# Neural-network predictions

tetragonal MgNi5Sb (No. 123); ML-DFT-r2SCAN; predicted electronic band gap 0.00 eV
tetragonal Sr4Sm4Y4CuSn10 (No. 127); ML-DFT-r2SCAN (remark: 4f levels left out); predicted electronic band gap 0.00 eV
tetragonal SrTi3N4 (No. 129); ML-DFT-r2SCAN; predicted electronic band gap 0.00 eV
rhombohedral Ce7AmIn12P20 (No. 166); ML-r2SCAN+rVV10; predicted electronic band gap 0.00 eV
monoclinic Sc2Pd3O8 (No. 12); ML-DFT-r2SCAN; predicted electronic band gap 0.72 eV
monoclinic NiV2MoO9 (No. 12); ML-r2SCAN+U; predicted electronic band gap 2.28 eV
tetragonal Ba9PuSn2Te15 (No. 139); ML-r2SCAN+rVV10; predicted electronic band gap 0.00 eV
rhombohedral Ba2CaCu3Sn3S6 (No. 166); ML-DFT-r2SCAN; predicted electronic band gap 0.00 eV